Surrogate-model predictions for possibly hypothetical materials (not simulated directly).

According to ML-DFT-r2SCAN, non-crystalline Fe47Nb49Pt4 (remark: a learned potential made the glass) has a per-atom formation energy of 0.13 eV atom⁻¹.
According to ML-r2SCAN+rVV10, Al0.92Mg0.08OxNy glass (N/(N+O) = 0.41) (remark: a learned potential made the glass) has a per-atom formation energy of -2.38 eV atom⁻¹.